Estimated by a model fitted to DFT

Task: estimate the ML-HSE06 result for P on the S site next to Sc at a Mo site in bulk 2H-MoS2 (remark: shallow levels aren't counted).
Answer: ε(-2/-3) − E_V 1.11 eV

Task: estimate the ML-predicted HSE06 result for W on Ge's site next to interstitial F in rutile GeO2.
Answer: charge-neutral pair binding energy 3.01 eV

Q: What does ML-predicted HSE06 give for the nearest-neighbour configuration of the Al-on-Zr substitution and a single Be atom replacing Hf in HfZrO4 (Pc) (an ordered alloy)?
A: The neutral binding energy is 1.29 eV.

Task: estimate the estimated HSE06 result for the C_B-Ta_B pair in hexagonal BN (remark: shallow levels aren't counted).
Answer: transition level below conduction band (0/-1) 1.06 eV

Q: What does ML-estimated HSE06 give for titanium at a hafnium site next to substitutional tungsten on the hafnium sublattice in polar orthorhombic HfO2 (remark: shallow levels aren't counted)?
A: The transition level above valence band (-2/-4) is 5.24 eV.

Task: estimate the ML-HSE06 result for a Cu interstitial paired with a K atom at an interstitial site in alpha-quartz SiO2 (P3221).
Answer: binding energy with pair and constituents neutral 4.17 eV

Q: What does surrogate HSE06 give for Ca on Ga's site next to Mo on Ga's site in wurtzite GaN?
A: The binding energy (positive if they attract) (between neutral defects) is 2.68 eV.

Task: estimate the ML-HSE06 result for interstitial Cu next to interstitial Na in diamond cubic Si (Fd-3m).
Answer: charge-conserving binding energy for Cu_i(0) + Na_i(+1) → Cu_i–Na_i(+1) 0.18 eV

Task: estimate the ML-predicted r2SCAN result for P-site C with an adjacent P vacancy in charge state -2 in GaP (F-43m) (zinc-blende).
Answer: migration energy 2.67 eV

Q: What does estimated HSE06 give for W_Al–V_Al pair in the 0 charge state in α-Al2O3?
A: The migration enthalpy is 2.97 eV.

Q: What does ML-HSE06 give for the V_Sr defect paired with the Re-on-Sr substitution at nearest-neighbour distance in antiferrodistortive SrTiO3 (remark: shallow levels aren't counted)?
A: The transition level above valence band (+4/+2) is 0.4 eV.

Task: estimate the ML-HSE06 result for an interstitial Be atom and the Fe interstitial side by side in zinc-blende GaSb (F-43m).
Answer: binding energy (positive if they attract) (Fermi level at the conduction band's bottom) 0.39 eV

Task: estimate the ML-predicted HSE06 result for substitutional Sn on the In sublattice next to an extra, interstitial Cl atom in zinc-blende InP.
Answer: binding energy at E_F = mid-gap 0.14 eV

Task: estimate the ML-r2SCAN result for interstitial Mn carrying total charge +2 in AlN (wurtzite).
Answer: migration barrier 2.07 eV

Q: What does ML-estimated r2SCAN give for sulfur migration by the vacancy mechanism in CdTe (F-43m) (zinc-blende, on Te's site, paired with a vacancy of Te, charge +1)?
A: The long-range migration barrier is 1.41 eV.

Task: estimate the estimated HSE06 result for C on Ga's site next to Ge on Ga's site in β-Ga2O3.
Answer: binding energy for C_Ga(+2) + Ge_Ga(+1) → C_Ga–Ge_Ga(+3) -0.38 eV